Estimates for ideal, clean interfaces

film of δ-Ni2Si (001) on hexagonal Tc (10-11)
functional: estimated r2SCAN+rVV10
ideal work of separation (W_sep): 5 J m⁻²

film of hexagonal WN (10-10) on orthorhombic GaO2H (100)
functional: estimated r2SCAN+rVV10
remark: this method failed a lab check: work of separation
ideal work of separation (W_sep): 1.21 J m⁻²

CuZn (110)–MgF2 (101) interface
functional: estimated r2SCAN+rVV10
remark: this method failed a lab check: a work of adhesion's change between two substrates
separation work: 0.41 J m⁻²

film of β-Mn-type Mo3Al2C (100) on SiO2 (001) (P4_12_12)
functional: estimated r2SCAN+rVV10
remark: this method failed a lab check: work of separation
ideal work of separation (W_sep): 2.52 J m⁻²

film of cubic Co2MnGa (100) on cubic HfC (100)
functional: estimated r2SCAN+rVV10
ideal work of separation (W_sep): 3.35 J m⁻²

film of cubic LiZn (100) on hexagonal WC (10-10)
functional: estimated r2SCAN+rVV10
ideal work of separation (W_sep): 2.6 J m⁻²

F-43m InP(100) on Pa-3 PtAs2(100)
functional: estimated r2SCAN+rVV10
ideal work of separation (W_sep): 1.79 J m⁻²

Pnma K2SO4(001) on P21/m ZrSe3(001)
functional: estimated r2SCAN+rVV10
ideal work of separation (W_sep): 0.23 J m⁻²